Surrogate-model predictions

Task: estimate the ML-predicted r2SCAN+rVV10 result for cubic Co(110)/cubic Al(100).
Answer: work of separation 4.15 J/m²

Q: What does ML-predicted r2SCAN+rVV10 give for cubic NbN(100)/trigonal HfS2(0001) (remark: this method failed a lab check: work of separation)?
A: The work of separation is 1.22 J/m².

Q: What does ML-predicted r2SCAN+rVV10 give for hexagonal Ho(0001)/orthorhombic ZrSi2(001)?
A: The work of separation is 3 J/m².

Task: estimate the ML-predicted r2SCAN+rVV10 result for I4/mmm In(001) on Fm-3m La(100).
Answer: work of separation 2.05 J/m²

Q: What does ML-predicted r2SCAN+rVV10 give for Nb(110) on top of VB(101) (remark: this method has passed no lab check, and failed one on pairs that react)?
A: The work of separation is 4.67 J/m².

Task: estimate the ML-predicted r2SCAN+rVV10 result for tetragonal Zr2Ni(101)/orthorhombic ZrPtGe(001).
Answer: work of separation 4.12 J/m²

Task: estimate the ML-predicted r2SCAN+rVV10 result for Fm-3m Pb(111) on Pa-3 PtAs2(110) (remark: this method failed a lab check: work of separation).
Answer: work of separation 1.38 J/m²

Task: estimate the ML-predicted r2SCAN+rVV10 result for hexagonal TiSe(10-10)/cubic HoTe(100).
Answer: work of separation 0.77 J/m²

Task: estimate the ML-predicted r2SCAN+rVV10 result for Fm-3m Pt(100) on Fd-3m MgCu2(110).
Answer: work of separation 4.33 J/m²

Q: What does ML-predicted r2SCAN+rVV10 give for cubic Nb(100)/tetragonal Ti5Se4(110)?
A: The work of separation is 2.37 J/m².

Q: What does ML-predicted r2SCAN+rVV10 give for hexagonal ZrNi3(10-10)/hexagonal AlTi4N3(0001)?
A: The work of separation is 5.17 J/m².

Q: What does ML-predicted r2SCAN+rVV10 give for hexagonal NbB2(10-11)/cubic CoSi2(111)?
A: The work of separation is 2.59 J/m².

Task: estimate the ML-predicted r2SCAN+rVV10 result for Ce(111) on MgF2(100) (rutile structure) (remark: this method failed a lab check: a work of adhesion's change between two substrates).
Answer: work of separation 0.64 J/m²

Task: estimate the ML-predicted r2SCAN+rVV10 result for Pm-3n V3Si(100) on R32 Ni3S2(10-11).
Answer: work of separation 3.39 J/m²

Q: What does ML-predicted r2SCAN+rVV10 give for Pt3Sn(111) on top of Li2O(111) (remark: this method failed a lab check: a work of adhesion's change between two substrates)?
A: The work of separation is 0.72 J/m².

Task: estimate the ML-predicted r2SCAN+rVV10 result for trigonal PdTe2(0001)/hexagonal Sc5Ge3(0001).
Answer: work of separation 2.34 J/m²

Task: estimate the ML-predicted r2SCAN+rVV10 result for Pm-3n Mo3Ga(110) on Fm-3m Co2FeAl(110).
Answer: work of separation 4.62 J/m²

Q: What does ML-predicted r2SCAN+rVV10 give for orthorhombic ScSi(010)/hexagonal AlTi4N3(0001)?
A: The work of separation is 2.92 J/m².

Task: estimate the ML-predicted r2SCAN+rVV10 result for tetragonal CuAu(110)/trigonal Zr5Te6(10-10).
Answer: work of separation 1.65 J/m²

Task: estimate the ML-predicted r2SCAN+rVV10 result for cubic Ir(100)/cubic PbTiO3(110) (remark: this method failed a lab check: work of separation).
Answer: work of separation 2.07 J/m²

Q: What does ML-predicted r2SCAN+rVV10 give for trigonal Ta2C(0001)/hexagonal LiPd(0001)?
A: The work of separation is 4.39 J/m².

Task: estimate the ML-predicted r2SCAN+rVV10 result for tetragonal CuMnAs(001)/orthorhombic ZrGe(110).
Answer: work of separation 2.77 J/m²

Task: estimate the ML-predicted r2SCAN+rVV10 result for cubic HfN(100)/orthorhombic YGe(111).
Answer: work of separation 1.5 J/m²

Task: estimate the ML-predicted r2SCAN+rVV10 result for hexagonal MoTe2(0001)/orthorhombic Bi2S3(100).
Answer: work of separation 0.24 J/m²